Machine-learning estimates, not calculations

Calculations on the Cu–F complex (Cu_Ca–F_i) in fluorite calcium fluoride with estimated HSE (remark: shallow levels aren't counted) yield an E(2-/4-) - E_VBM of 9.29 eV.
Calculations on Si on Ga's site next to interstitial N in beta-Ga2O3 (C2/m) with estimated HSE (remark: shallow levels aren't counted) yield an E(3+/2+) - E_VBM of 0.94 eV.
Calculations on the C–La complex (C_N–La_Si) in sinoite (disilicon dinitride oxide) with ML-predicted HSE (remark: shallow levels aren't counted) yield an E(-/2-) - E_VBM of 3.88 eV.
Calculations on the F–Fe complex (F_i–Fe_i) in bixbyite indium(III) oxide with ML-estimated HSE (remark: shallow levels aren't counted) yield an E(2+/+) - E_VBM of 0.96 eV.
Calculations on interstitial C next to interstitial H in MgO (Fm-3m) with estimated HSE (remark: shallow levels aren't counted) yield an E(2+/+) - E_VBM of 2.12 eV.
Calculations on the Y–F complex (Y_B–F_i) in c-boron nitride with ML-predicted HSE (remark: shallow levels aren't counted) yield an E(+/0) - E_VBM of 1.35 eV.
Calculations on Si on C's site next to a vacancy of Si in 4H-SiC (P63mc) with surrogate HSE (remark: shallow levels aren't counted) yield an E(-/2-) - E_VBM of 2.34 eV.
Calculations on the Ag–Sn complex (Ag_In–Sn_In) in monoclinic InGaZnO4 (IGZO) (P2/m) (ordered alloy) with ML-HSE (remark: shallow levels aren't counted) yield an E(2+/+) - E_VBM of 0.03 eV.
With estimated HSE, we obtain for a vacancy of N next to interstitial Cu in wurtzite GaN (P63mc) (remark: shallow levels aren't counted) an E(3+/2+) - E_VBM of 0.02 eV.
Calculations on the C–Si complex (C_Al–Si_Al) in θ-aluminum oxide with estimated HSE (remark: shallow levels aren't counted) yield an E(0/-) - E_VBM of 5.55 eV.
With estimated HSE, we obtain for F on O's site next to P on O's site in rutile TiO2 (P42/mnm) (remark: shallow levels aren't counted) an E(0/-) - E_VBM of 3.2 eV.
Calculations on the Ca–Co complex (Ca_Al–Co_i) in AlAs (aluminum arsenide) with ML-estimated HSE (remark: shallow levels aren't counted) yield an E(+/0) - E_VBM of 0.01 eV.
Calculations on the As–vacancy complex (As_O–V_O) in wurtzite beryllia with ML-estimated HSE (remark: shallow levels aren't counted) yield an E(+/-) - E_VBM of 5.04 eV.
Calculations on the Ge–W complex (Ge_Ga–W_Ga) in GaAs (gallium(III) arsenide) with surrogate HSE (remark: shallow levels aren't counted) yield an E(2+/+) - E_VBM of 0.76 eV.
Calculations on Mg on W's site next to P on Se's site in 2H-WSe2 (P63/mmc) with surrogate HSE (remark: shallow levels aren't counted) yield an E(+/0) - E_VBM of 0.07 eV.
Calculations on the Lu–Se complex (Lu_Hf–Se_O) in polar orthorhombic hafnia (Pca21) with ML-estimated HSE (remark: shallow levels aren't counted) yield an E(2-/3-) - E_VBM of 5.9 eV.